Machine-learning estimates, not calculations

Pd (001) bonded to diamond-type C (110) | estimated r2SCAN+rVV10 (remark: this method failed its lab check) | work of separation: 4 J/m²
R-3m PtTe(0001) on P4/mcc TaTe4(100) | estimated r2SCAN+rVV10 | work of separation: 0.38 J/m²